Estimates, from a fitted model

For each compound: ML-estimated melting temperature [K]; ML-estimated highest optical phonon frequency [meV]; ML-estimated room-temperature thermal conductivity [W/(m K)]
RbMnCl3 (P63/mmc) is 870 34 1.1
EuFe$_4$O$_7$ is 1700 88 4.7
CsP is 910 53 0.9
CaY$_3$AgBr$_{12}$ is 830 30 0.54
Ru$_2$Pt is 2200 28 78
K$_4$Pb$_7$Se$_3$O$_{19}$ is 1000 100 1.0
Na$_2$H$_2$C$_3$S$_2$N$_4$ is 480 370 1.8
LuMn$_2$ is 1600 32 5.6
Si$_5$Ir$_4$ is 1800 57 21
Nd$_3$Bi$_7$W$_2$O$_{21}$ is 1500 100 0.9
BaNi5 is 1500 34 26
Mo$_{0.53}$V$_{0.47}$ is 2300 36 110
Pd$_4$Ge$_5$ is 980 30 22
RbCd$_5$ is 640 18 23
Sn$_{0.39}$Ba$_{0.61}$F$_2$ is 1000 53 1.2
Ag$_2$CdSnSe$_4$ is 1100 29 0.8
LaMnFe$_2$ is 1300 34 4.2
BaLuAgSe$_3$ is 1500 22 1.0
ZrPt2 is 2200 23 14
Sm4Rh2S9 is 1800 43 1.8
TmTa$_2$ is 2200 25 12
KAl (#221) is 730 37 11
Nb2As is 2200 37 11
Rb$_3$PrBr$_6$ is 970 21 0.59